Output of a DFT surrogate for materials that may not exist:

With ML-DFT (r2SCAN), we obtain for NbB2 on SiGe(001) an interfacial energy per unit area (γ_int) of 1.47 J/m^2.
Calculations on NiP on Ge(001) with ML-DFT (r2SCAN) yield an interfacial energy per unit area (γ_int) of 1.09 J/m^2.
With ML-DFT (r2SCAN), we obtain for the CdTe (110)/Yb₃Ge₅ interface an interfacial energy per unit area (γ_int) of 0.05 J/m^2.
Calculations on the AlGaN₂ (0001̄)/YB₂ interface with ML-DFT (r2SCAN) yield an interfacial energy per unit area (γ_int) of 0.16 J/m^2.
Calculations on the InAlAs₂ (001)/SrGe interface with ML-DFT (r2SCAN) yield an interfacial energy per unit area (γ_int) of -0.41 J/m^2.
With ML-DFT (r2SCAN), we obtain for the GaN (101̄0)/Ta₂Ni interface an interfacial energy per unit area (γ_int) of 1.17 J/m^2.
With ML-DFT (r2SCAN), we obtain for Pt3Si on β-Ga2O3(-201) an interfacial energy per unit area (γ_int) of 0.96 J/m^2.
Calculations on the 6H-SiC (0001̄)/Sc₅Si₃ interface with ML-DFT (r2SCAN) yield an interfacial energy per unit area (γ_int) of 1.56 J/m^2.
With ML-DFT (r2SCAN), we obtain for the AlGaSb₂ (001)/MgPd interface an interfacial energy per unit area (γ_int) of 0.37 J/m^2.
Calculations on the diamond (110)/Sc₃In interface with ML-DFT (r2SCAN) yield an interfacial energy per unit area (γ_int) of 2.48 J/m^2.
Calculations on YRh on InAlP2(001) with ML-DFT (r2SCAN) yield an interfacial energy per unit area (γ_int) of -0.59 J/m^2.
Calculations on the 6H-SiC (0001)/CoAl interface with ML-DFT (r2SCAN) yield an interfacial energy per unit area (γ_int) of 1.71 J/m^2.
With ML-DFT (r2SCAN), we obtain for the InAlP₂ (001)/Ga interface an interfacial energy per unit area (γ_int) of 0.32 J/m^2.
Calculations on the GaN (0001̄)/W interface with ML-DFT (r2SCAN) yield an interfacial energy per unit area (γ_int) of 2.03 J/m^2.
With ML-DFT (r2SCAN), we obtain for the CdZnTe₂ (001)/HfSn interface an interfacial energy per unit area (γ_int) of 0.37 J/m^2.
Calculations on the Ga₂AsSb (001)/ScPt₃ interface with ML-DFT (r2SCAN) yield an interfacial energy per unit area (γ_int) of 0.49 J/m^2.